Surrogate-model predictions

When the Zn-O pair (Zn(Zr)–O(i)) in baddeleyite (zirconium dioxide) is calculated with surrogate HSE06 (remark: shallow levels aren't counted), the transition level (2-/4-) above E_v is 2.91 eV.

When the Na-Se pair (Na(Hf)–Se(O)) in monoclinic hafnia [P21/c] is calculated with surrogate HSE06 (remark: shallow levels aren't counted), the transition level (+/-) above E_v is 2.21 eV.

When the Se-F pair (Se(O)–F(i)) in rutile stannic oxide [P42/mnm] is calculated with estimated HSE06 (remark: shallow levels aren't counted), the transition level (3+/+) above E_v is 0.86 eV.

We ran ML-estimated HSE06 on As on O's site next to interstitial H in MgO [Fm-3m] (remark: shallow levels aren't counted) and found that its triple donor level (3+/2+) above E_v is 0.67 eV.

We ran ML-HSE06 on the Ba-N pair (Ba(In)–N(O)) in bixbyite indium(III) oxide (remark: shallow levels aren't counted) and found that its triple donor level (3+/2+) above E_v is 1.27 eV.

We ran ML-estimated HSE06 on Ga on N's site next to Si on N's site in wurtzite AlN [P63mc] (remark: shallow levels aren't counted) and found that its triple donor level (3+/2+) above E_v is 1.25 eV.

When the Se-Cu pair (Se(O)–Cu(i)) in alpha-quartz silicon dioxide is calculated with ML-estimated HSE06 (remark: shallow levels aren't counted), the transition level (+/-) above E_v is 5.68 eV.

When the Ti-C pair (Ti(Si)–C(i)) in 4H-silicon carbide is calculated with ML-estimated HSE06 (remark: shallow levels aren't counted), the donor level (+/0) above E_v is 1.36 eV.

When P on O's site next to Ti on Ga's site in beta-Ga2O3 [C2/m] is calculated with surrogate HSE06 (remark: shallow levels aren't counted), the acceptor level (0/-) above E_v is 4.13 eV.

We ran ML-HSE06 on the C-Hf pair (C(Ga)–Hf(Ga)) in GaN (gallium(III) nitride) (remark: shallow levels aren't counted) and found that its double donor level (2+/+) above E_v is 2.68 eV.

When the N-Cr pair (N(O)–Cr(i)) in cubic scandia is calculated with estimated HSE06 (remark: shallow levels aren't counted), the donor level (+/0) above E_v is 3.65 eV.

When the B-Be pair (B(Cd)–Be(i)) in CdTe (cadmium telluride) is calculated with estimated HSE06 (remark: shallow levels aren't counted), the transition level (3+/+) above E_v is 0.89 eV.